Approximate values: calculated results with some random noise added.

Result for a pair made of zinc replacing gallium and beryllium replacing gallium in zincblende gallium(III) arsenide, approximate HSE06 level, pair binding energy (isolated defects minus complex) for neutral defects: -0.1 eV.
In the case of a pair made of a vacant zinc site and aluminum replacing zinc in indium gallium zinc oxide (P2/m, ordered alloy phase) (remark: the host may rearrange around v_Zn(0)), the pair binding energy (isolated defects minus complex) for neutral defects from approximate HSE06 is about 2.88 eV.
Question: For Ga on Ti's site next to a vacancy of O in rutile TiO2 (P42/mnm) (remark: sensitive to the host's soft mode), what is the pair binding energy (isolated defects minus complex) for neutral defects in approximate HSE06? Answer: 3.56 eV.
Density functional theory with approximate HSE06 puts the pair binding energy (isolated defects minus complex) for neutral defects for a pair made of cadmium replacing gallium and calcium replacing gallium in wurtzite gallium(III) nitride (P6_3mc) at about 0.4 eV.
Here the pair binding energy (isolated defects minus complex) for neutral defects for a pair made of a vacant oxygen site and indium replacing tin in rutile stannic oxide is given by approximate HSE06 as 2.7 eV.
For C on N's site next to Cd on Ga's site in wurtzite GaN (P63mc), the pair binding energy (isolated defects minus complex) for neutral defects expected from approximate HSE06 is 0.90 eV.
Approximate HSE06 puts the pair binding energy (isolated defects minus complex) for neutral defects for a pair made of the chromium interstitial and a zinc substitutional in c-elemental silicon at about 2.30 eV.
The table lists the approximate HSE06 pair binding energy (isolated defects minus complex) for neutral defects for a pair made of tungsten replacing hafnium and gallium replacing hafnium in hafnium zirconate (Pc, ordered alloy phase) (remark: a level of Ga_Hf–W_Hf may be missing) as about 2.9 eV.
Approximate HSE06 puts the pair binding energy (isolated defects minus complex) for neutral defects for P on Ge's site next to interstitial H in diamond-cubic Ge (Fd-3m) at 1.77 eV.
We report the approximate HSE06 pair binding energy (isolated defects minus complex) for neutral defects for Al on Hf's site next to a vacancy of O in HfZrO4 (Pc, an ordered alloy) as 3.94 eV.
The approximate HSE06 pair binding energy (isolated defects minus complex) for neutral defects for a pair made of niobium replacing molybdenum and fluorine replacing sulfur in 2H-molybdenum(IV) sulfide (P6_3/mmc) is about 1.55 eV.
We consider a pair made of magnesium replacing gallium and beryllium replacing gallium in monoclinic gallia, for which the approximate HSE06 pair binding energy (isolated defects minus complex) for neutral defects is about 0.7 eV.
Approximate HSE06 pair binding energy (isolated defects minus complex) for neutral defects for a pair made of an oxygen self-interstitial and gallium replacing indium in bixbyite indium sesquioxide (Ia-3): about 0.20 eV.
In the case of F on C's site next to Ga on Si's site in 4H-SiC (P63mc), the pair binding energy (isolated defects minus complex) for neutral defects from approximate HSE06 is 4.1 eV.
The approximate HSE06 value of the pair binding energy (isolated defects minus complex) for neutral defects for Ca on Zr's site next to Mg on Zr's site in monoclinic ZrO2 (P21/c) (remark: the host may rearrange around Ca_Zr–Mg_Zr(0); the host may rearrange around Ca_Zr(0)) is 1.02 eV.
Approximate HSE06 predicts the pair binding energy (isolated defects minus complex) for neutral defects for a pair made of zinc replacing gallium and cadmium replacing gallium in wurtzite gallium(III) nitride to be about 0.2 eV.
The approximate HSE06 functional places the pair binding energy (isolated defects minus complex) for neutral defects for C on P's site next to a vacancy of P in zinc-blende InP (F-43m) at 1.56 eV.
For a pair made of nitrogen replacing oxygen and magnesium replacing zirconium in monoclinic zirconium oxide (P2_1/c), the pair binding energy (isolated defects minus complex) for neutral defects expected from approximate HSE06 is 2.67 eV.
